Estimates for ideal, clean interfaces

{"formula": "P-31c Ti6O(0001) on P21/m HfS3(001)", "xc": "ML-r²SCAN+rVV10", "remark": "this method failed a lab check: work of separation", "work of separation W_sep [J/m^2]": 4.13}